Estimated by a model fitted to DFT

At the estimated r2SCAN+rVV10 level, Ta$_{4}$N$_{5}$ (100) on Cr$_{3}$Si (100) shows a work of separation of 3.35 J/m². At the estimated r2SCAN+rVV10 level, Ag$_{2}$F (01-11) on ZrTe (10-11) shows a work of separation of 2.51 J/m². According to estimated r2SCAN+rVV10, TaGe$_{2}$ (0001) on CsS (010) (remark: this method failed a lab check: work of separation) has a work of separation of 0.99 J/m². At the estimated r2SCAN+rVV10 level, Ni (111) on TmIn$_{3}$ (111) shows a work of separation of 3.02 J/m².